Rough figures, taken from calculations and perturbed at random

formula; symmetry; case; functional; remark; binding energy (positive if they attract) (Si_Zr(-2) + F_i(-1) → Si_Zr–F_i(-3)) [eV]
monoclinic ZrO2; P21/c; Si on Zr's site next to interstitial F; approximate HSE06 hybrid DFT; "some electrons of Si_Zr–F_i(-3) may be the host's own; Si_Zr–F_i can rearrange into a lower defect; some electrons of Si_Zr(-2) may be the host's own; F_i can rearrange into a lower defect"; -0.25